formula	symmetry	functional	remark	result
film of ScIr on β-Ga₂O₃(2̄01)	-	ML-r²SCAN with HSE06 band edges	this method failed a lab check	barrier height ΦBn -0.26 eV
SbBi7Cu4	P-3m1	ML-DFT-r2SCAN	-	formation energy from the elements 0.12 eV/atom
β-Al₀.₅In₀.₂₅Ga₁.₂₅O₃/β-AlGaO₃ heterojunction, (001) orientation, at the in-plane lattice constant of β-Al₀.₇₅Ga₁.₂₅O₃	-	an ML model of a dielectric-dependent hybrid+SOC	this method failed a lab check	ΔEv (first layer relative to the second layer) 0.23 eV
B₇Co₆NiSi₃	Cmmm	ML-DFT-r2SCAN	-	ρ(300 K) 30.0 micro-ohm cm
amorphous Si11As54Se35	-	ML-r²SCAN+rVV10	a learned potential made the glass	modulus of elasticity in tension 18.3 GPa
BeCN₂	P3̄c1	ML-DFT-r2SCAN	-	bulk modulus K 158 GPa
MgNa₂Sn	P6₃/mmc	ML-DFT-r2SCAN	-	static dielectric constant ε0 21.1
Ru(112̄0)–1L-WS₂ interface	-	ML-r²SCAN+rVV10 with HSE06 band edges	this method failed a lab check	barrier height ΦBn 0.93 eV